# Values estimated by a neural network for real and hypothetical materials

Crystal & Symmetry & System & Functional & Remark & (0/−1) thermodynamic transition level above the valence band edge [eV] \\
\hline
tetragonal Ca1 Li2 O4 Ti1 & I$\bar{4}$2m, tetragonal & substitutional C on the O site & ML-DD-RSH-CAM & further charges may be stable & 5.07 \\
tetragonal Ag2 Be1 S4 Sn1 & I$\bar{4}$, tetragonal & substitutional Al on the Sn site & ML-r2SCAN with HSE06 band edges & further charges may be stable & 0.14 \\